Surrogate-model predictions

[ML-estimated HSE06] polar orthorhombic HfO2, interstitial Br atoms with charge +3: activation energy for migration = 1.73 eV